# Learned estimates of DFT results for possibly hypothetical materials (not simulated directly)

Cs9Tl3S4Cl3F in C2/m; ML-r2SCAN+rVV10; hole effective mass mp*: 5.9 m_e
ScInTe3 in Cmc2_1; ML-GW (G₀W₀@r2SCAN); estimated energy gap: 1.45 eV
Mn2ScCu3Ge4 in P-4m2; ML-DFT-r2SCAN; estimated energy gap: 0.00 eV
In0.75Ga0.25As0.75Sb0.25/InAs heterojunction (substrate: In0.125Al0.875Sb(001)); ML-HSE06 + spin-orbit coupling (remark: this method failed a lab check); conduction-band edge of InAs above that of In0.75Ga0.25As0.75Sb0.25: -0.06 eV
β-Al0.75In0.25GaO3/β-Al1.25In0.5Ga0.25O3 heterojunction (substrate: β-Al1.25In0.25Ga0.5O3(−201)); an ML model of a dielectric-dependent hybrid + spin-orbit coupling (remark: this method failed a lab check); valence-band edge of β-Al0.75In0.25GaO3 above that of β-Al1.25In0.5Ga0.25O3: -0.08 eV
YZrAg6 in Pmm2; ML-DFT-r2SCAN; formation energy from the elements: -0.15 eV atom⁻¹
YbYTe2(0001) in P-3m1; ML-r2SCAN+rVV10; electron work function: 3.80 eV
SrMoCl4 in P-1; ML-r2SCAN+rVV10; bulk modulus B0: 26.9 GPa
Sn3As4S9 in Pna2_1; ML-DFT-r2SCAN; electron band mass: 1.10 m_e
non-crystalline In3Sb41Se56 (at.%); ML-r2SCAN+rVV10 (remark: a learned potential made the glass); Young's modulus E: 20.6 GPa
ordered AsTe0.5S2.5 in P1; ML-r2SCAN+rVV10; bulk modulus B0: 13.4 GPa
Pr2Th3 in R-3m; ML-DFT-r2SCAN (remark: 4f levels left out); estimated energy gap: 0.00 eV